Q: What does ML-HSE06+SOC give for the InP/In$_{0.25}$Al$_{0.6875}$Ga$_{0.0625}$As heterojunction on Zn$_{0.625}$Cd$_{0.375}$Se(001) (remark: this method failed a lab check)?
A: The valence band offset (InP relative to In$_{0.25}$Al$_{0.6875}$Ga$_{0.0625}$As) is -0.07 eV.

Task: estimate the ML-HSE06+SOC result for the Ga$_{0.5}$In$_{0.5}$As/Ge$_{0.71875}$Si$_{0.28125}$ heterojunction on Si$_{0.875}$Sn$_{0.125}$(001) (remark: this method failed a lab check).
Answer: valence band offset (In$_{0.5}$Ga$_{0.5}$As relative to Si$_{0.28125}$Ge$_{0.71875}$) -0.09 eV

Task: estimate the ML-HSE06+SOC result for the GaP$_{0.875}$As$_{0.125}$/Ga$_{0.75}$Al$_{0.25}$As heterojunction on AlAs$_{0.6875}$P$_{0.3125}$(001) (remark: this method failed a lab check).
Answer: valence band offset (GaAs$_{0.125}$P$_{0.875}$ relative to Al$_{0.25}$Ga$_{0.75}$As) -0.19 eV

Task: estimate the ML-HSE06+SOC result for GaAs0.625P0.375/In0.5Al0.5As0.125P0.875 on GaAs0.125P0.875(001) (remark: this method failed a lab check).
Answer: valence band offset (GaAs$_{0.625}$P$_{0.375}$ relative to In$_{0.5}$Al$_{0.5}$As$_{0.125}$P$_{0.875}$) 0.45 eV